Machine-learning estimates, not calculations

Fd-3m LuIr2(110) on C2/m BiSe2(100) / ML-estimated r²SCAN+rVV10 (remark: this method failed a lab check: work of separation) / interfacial work of separation 2.75 J/m²
hexagonal WC(10-11)/orthorhombic BaSiN2(010) / ML-estimated r²SCAN+rVV10 (remark: this method failed a lab check: work of separation) / interfacial work of separation 1.25 J/m²
cubic ErMg(111)/rhombohedral RbPrSe2(0001) / ML-estimated r²SCAN+rVV10 (remark: this method failed a lab check: work of separation) / interfacial work of separation 0.4 J/m²
Al(001) on top of Si3N4(10−10) (β-silicon nitride structure) / ML-estimated r²SCAN+rVV10 (remark: this method failed its lab check) / interfacial work of separation 2.36 J/m²
rhombohedral Sr2NI(11-20)/tetragonal BiOBr(001) / ML-estimated r²SCAN+rVV10 / interfacial work of separation 0.4 J/m²
cubic ScB12(110)/tetragonal CdZnTe2(100) [zincblende (110)] / ML-estimated r²SCAN+rVV10 (remark: this method failed a lab check: work of separation) / interfacial work of separation 1.34 J/m²
cubic Cr3Si(100)/cubic ScPt(110) / ML-estimated r²SCAN+rVV10 / interfacial work of separation 3.32 J/m²
tetragonal Ba2CaWO6(110)/orthorhombic PbZrO3(001) / ML-estimated r²SCAN+rVV10 / interfacial work of separation 2.7 J/m²